Formula, Symmetry, System, Method, Remark, Result
ScCo6B6, P6/mmm, -, ML-r²SCAN, without LO-TO splitting, highest phonon wavenumber at q = 0 (without LO–TO splitting) 775 cm^-1
dizinc titanate (Zn2TiO4), "C2/c, No. 15", zinc vacancy, ML-HSE, further charges may be stable, acceptor level (-1/0) above E_v 0.90 eV
CaAcSO2, "P-62m, No. 189", temperature: 300, ML-r²SCAN, -, "isotope-pure κ_ph at T = 300 K, averaged over directions (BTE, r2SCAN) 5.5 W/m-K"
MoCu3O6, "C2/m, No. 12", -, ML-r2SCAN+U, -, effective hole mass 3.8 mₑ
"CaI2 (0001)/rhombohedral Al2O3 (01-12) interface, fit 2", -, -, ML-r2SCAN+rVV10 with HSE06 band edges, -, hole barrier from CaI2 into Al2O3 1.10 eV
a-Al2O3 with an Os3Ir metal gate, -, -, ML-r²SCAN, a learned potential made the glass; this method failed a lab check, effective work function 4.70 eV
I4/mmm In(101) on R-3 CrCl3(0001), -, -, ML-r2SCAN+rVV10, this method failed a lab check, work of separation W_sep 0.32 J m⁻²
ZrGeO4 (001)/InP (110) interface, -, -, ML-r2SCAN+rVV10 with HSE06 band edges, -, hole barrier from ZrGeO4 into InP -3.18 eV
IrIn, Cmcm, (041) surface, ML-GGA-PBEsol, -, E_vac − E_F 4.56 eV
ordered Mg0.5Zn0.5Se, "Pmn21, No. 31", substitutional praseodymium on the zinc site, ML-r2SCAN+rVV10 with HSE06 band edges, further charges may be stable; 4f levels left out, acceptor level (-1/0) above E_v 3.00 eV
TiO2 (001) (anatase type) covered by Zn (0001), -, -, ML-r2SCAN+rVV10, this method failed a lab check, work of separation W_sep 0.62 J m⁻²
"a-ZrO2 with a crystalline ZrBiN2 metal gate, with 4.5 O/nm² at the interface", -, -, ML-r²SCAN, a learned potential made the glass, unrelaxed interfacial separation energy per unit area 3.98 J m⁻²
monolayer SnO on NiSi2(110), -, -, ML-r2SCAN+rVV10 with HSE06 band edges, this method failed a lab check, Schottky barrier to the conduction band 1.51 eV
glassy Se69S18Ga13, -, -, ML-r2SCAN with HSE06's shift, a learned potential made the glass; this method failed a lab check, estimated optical band gap E_g from the Tauc plot 1.39 eV
K3OI (100) grown on InVO4 (011), -, -, ML-r2SCAN+rVV10, this method failed a lab check, work of separation W_sep 1.47 J m⁻²
"(Sn,Bi)O_x-inserted amorphous SiO2/HfO2 (inserted cations: 75% Sn, 25% Bi)", -, -, ML-r²SCAN, a learned potential made the glass; this method failed a lab check; the HfO2 is largely crystalline, shift in threshold voltage -0.212 V
CaAl6(SO4)4(OH)12, R-3m, -, ML-r2SCAN+rVV10, without LO-TO splitting, highest phonon wavenumber at q = 0 (without LO–TO splitting) 3645 cm^-1
ordered Mg0.5ZnCd0.5Bi2S5, "Cc, No. 9", -, ML-HSEsol, -, estimated VBM–CBM gap 2.12 eV
AgPO2, "P21/c, No. 14", -, ML-r2SCAN+rVV10, -, heat of formation -1.30 eV atom⁻¹
Ba impurity in HCP Co at T = 450 K, -, -, ML-r²SCAN, -, free energy change per solute atom on segregation from the bulk to grain boundaries -2.07 eV
ZrIr2/CdTe (110), -, -, ML-r2SCAN with HSE06 band edges, this method failed a lab check, Schottky barrier to the conduction band 0.00 eV
ZnC4S4·2H2O, "C2/c, No. 15", "neutral carbon vacancy, under carbon-rich conditions", ML-r²SCAN, -, E_form 0.46 eV
"glassy MgO-SiO2-SrO (28 mol% SiO2 and 20 mol% SrO, balance MgO)", -, -, ML-r²SCAN, a learned potential made the glass, dielectric constant κ (static) 9.4
BaLaSbO5(2-30) slab, "P-1, No. 2", -, ML-r²SCAN, -, surface energy per unit area 0.82 J m⁻²